Rough figures, taken from calculations and perturbed at random

Q: What does approximate HSE06 give for a nearest-neighbor pair of the oxygen vacancy and a Sn_Ga substitution in crystalline InGaZnO4, with Ga and Zn ordered in rows?
A: The ε(+3/+1) referenced to the valence band edge is 0.85 eV.

Task: estimate the approximate HSE06 result for the nearest-neighbour configuration of an interstitial O atom and Ta on the Zr sublattice in monoclinic ZrO2 [P21/c] (remark: Ta_Zr–O_i(+1) is lower with its parts further apart).
Answer: thermodynamic +2/+1 level above the valence band 1.68 eV

Task: estimate the approximate HSE06 result for a single Ca atom replacing Hf with the N-on-O substitution as its nearest neighbour in monoclinic HfO2 (remark: the host may rearrange around Ca_Hf–N_O(+5); Ca_Hf–N_O(+5) may not be converged; the host may rearrange around Ca_Hf–N_O(+4); Ca_Hf–N_O(+4) may not be converged).
Answer: +5/+4 ionization level above the VBM 0.62 eV